Properties predicted by machine learning for possibly hypothetical materials

* magnesium titanium platinum selenide Mg20Ti3PtSe16 [P321, trigonal]: ML-r²SCAN+rVV10 K0 59 GPa
* intermetallic Mg5La [R32, rhombohedral]: ML-r2SCAN K0 37.0 GPa